## a-SiO2/(Al,Mo)O_x/a-HfO2 (Al:Mo = 50:50 in the interlayer)
ML-r²SCAN results
remark: a learned potential made the glass; this method failed a lab check; the HfO2 is largely crystalline
threshold shift: 0.028 V

## a-SiO2/(Nb,Ti)O_x/a-HfO2 (Nb:Ti = 75:25 in the interlayer)
ML-r²SCAN results
remark: a learned potential made the glass; this method failed a lab check; the HfO2 is largely crystalline
threshold shift: -0.199 V

## a-SiO2/(P,Nd)O_x/a-HfO2 (P:Nd = 50:50 in the interlayer)
ML-r²SCAN results
remark: a learned potential made the glass; this method failed a lab check; the HfO2 is largely crystalline
threshold shift: -0.443 V

## a-SiO2/(Ga,P)O_x/a-HfO2 (Ga:P = 50:50 in the interlayer)
ML-r²SCAN results
remark: a learned potential made the glass; this method failed a lab check; the HfO2 is largely crystalline
threshold shift: -0.155 V

## a-SiO2/(B,Li)O_x/a-HfO2 (B:Li = 50:50 in the interlayer)
ML-r²SCAN results
remark: a learned potential made the glass; this method failed a lab check; the HfO2 is largely crystalline
threshold shift: -0.714 V

## amorphous SiO2/HfO2 with an oxide layer of 75% Eu and 25% Sc
ML-r²SCAN results
remark: a learned potential made the glass; this method failed a lab check; the HfO2 is largely crystalline
threshold shift: -0.346 V

## amorphous SiO2/HfO2 stack with a layer of uranium oxide at a cation areal density of 3.6×10¹⁴ cm⁻²
ML-r²SCAN results
remark: a learned potential made the glass; this method failed a lab check; the HfO2 is largely crystalline
threshold shift: -0.257 V

## stack with Tb oxide between amorphous SiO2 and amorphous HfO2
ML-r²SCAN results
remark: a learned potential made the glass; this method failed a lab check; the HfO2 is largely crystalline
threshold shift: -0.410 V